Estimates, from a fitted model

# ML-estimated band gap [eV]; ML-estimated heat of formation [eV atom⁻¹]; ML-estimated bulk modulus [GPa]; ML-estimated atomic volume [Å³ per atom]
K1.85Si0.15PdC2 is 2.48 -0.04 34.2 23
Ba3DyO3Sb is 1.44 -2.7 55 25
Ba2La2Nb2Se13Si4 is 1.22 -1.3 42.2 26
AsGaO3Sr3 is 2.02 -2.4 71 19.6
Cu5Ge4H2O14 is 3.05 -1.4 70 11.3
Ga2N4Sr3 is 2.41 -0.8 98 16.0
K4P2Pd4S14Sn3 is 1.94 -0.73 24.4 25
As4HgIn4S is 0.35 -0.29 57 27
LaSc0.98In0.02S3 is 2.17 -2.3 80 22
Dy0.9Gd1.1Se3 is 1.46 -2.1 70 25
OSeSn is 1.49 -1.1 55 19.6
P6_3mc GaSb0.05N0.95 is 2.24 -0.63 182 12.1
ZnIn6SnTe9Se3 is 1.01 -0.46 28.2 33
SnS3 is 1.96 -0.49 28.4 23
Pnma La2Eu0.05Zr0.95S5 is 1.99 -2.3 77 22
K2Ga1.5B8.5H6O19 is 5.12 -2.2 35.7 10.4